# Learned estimates of DFT results for possibly hypothetical materials

ML-r2SCAN meta-GGA predicts that the HfTi–HfSiO$_4$ interface, interfacial oxygen 7 nm⁻² (remark: a learned potential made the glass) has a rigid work of separation of 2.09 J m⁻². ML-r2SCAN meta-GGA gives Ni3Cd on amorphous HfSiO4 (remark: a learned potential made the glass) a rigid work of separation of 0.60 J m⁻². ML-r2SCAN meta-GGA predicts that the crystalline Zr$_3$TaN$_4$–ZrO$_2$ interface, interfacial oxygen 2 nm⁻² (remark: a learned potential made the glass) has a rigid work of separation of 4.54 J m⁻². ML-r2SCAN meta-GGA predicts that the Sc$_3$Re–SiO$_2$ interface (remark: a learned potential made the glass) has a rigid work of separation of 3.29 J m⁻². ML-r2SCAN meta-GGA predicts that the largely disordered IrLu–Al$_2$O$_3$ interface (remark: a learned potential made the glass) has a rigid work of separation of 4.15 J m⁻². ML-r2SCAN meta-GGA predicts that the Ag$_3$Hf–HfSiO$_4$ interface (remark: a learned potential made the glass) has a rigid work of separation of 0.72 J m⁻². ML-r2SCAN meta-GGA gives the PtTl–HfO$_2$ interface, interfacial oxygen 7 nm⁻² (remark: a learned potential made the glass) a rigid work of separation of 2.23 J m⁻². ML-r2SCAN meta-GGA predicts that Pb3Ca on amorphous SiO2 (remark: a learned potential made the glass) has a rigid work of separation of 0.89 J m⁻². ML-r2SCAN meta-GGA predicts that the crystalline NiPt–ZrO$_2$ interface, interfacial oxygen 7 nm⁻² (remark: a learned potential made the glass) has a rigid work of separation of 2.01 J m⁻². ML-r2SCAN meta-GGA predicts that the YSi$_3$–Al$_2$O$_3$ interface, interfacial oxygen 2 nm⁻² (remark: a learned potential made the glass) has a rigid work of separation of 2.20 J m⁻². ML-r2SCAN meta-GGA predicts that the BaSn–HfO$_2$ interface (remark: a learned potential made the glass) has a rigid work of separation of 1.84 J m⁻². ML-r2SCAN meta-GGA gives WMo on amorphous HfO2 (remark: a learned potential made the glass) a rigid work of separation of 2.76 J m⁻².